According to ML-r2SCAN meta-GGA, CrW on top of a-HfO2 (remark: a learned potential made the glass; this method failed a lab check) has a Φm,eff of 3.91 eV.